Surrogate-model predictions

R-3m RbYS2(10-14) on Fm-3m Mg2Si(111) by surrogate r2SCAN+rVV10 -> work of separation 0.62 J/m²